Estimates, from a fitted model

# ML-estimated electrical resistivity [μΩ cm]; ML-estimated energy of formation [eV atom⁻¹]; ML-estimated polycrystalline shear modulus [GPa]; ML-estimated θ_D [K]; ML-estimated melting point [K]
LuNi2Ge2C, 53 -0.46 60 314 1484
BaFeNiP2, 65 -0.85 48.9 352 1510
SrZn2Sn2 (I4/mmm), 32.3 -0.41 19.5 223 990
NdGa4Co, 34.3 -0.52 57 349 1228
CePtY3, 178 -0.60 19.6 172 1365
LaCuSn3, 35.1 -0.52 29.0 224 1131
VSnIr2, 115 -0.32 83 263 1786
Ti3Si2, 64 -0.81 102 592 2410
LuFe3B2 (P6/mmm), 93 -0.41 96 462 1967
Mn2Se4Os, 417 -0.54 28.6 217 1233
GdAl1.7Si0.3, 94 -0.61 57 353 1674
NdCdS, 59 -1.41 33.4 244 1658
BaCr2P2, 113 -0.79 41.4 350 1725
Nb0.85In0.15, 69 -0.06 49.2 279 1918
Ta2SeC, 86 -0.76 58 271 2246
PrCs3Si (P4mm), 189 -0.16 4.42 98.4 736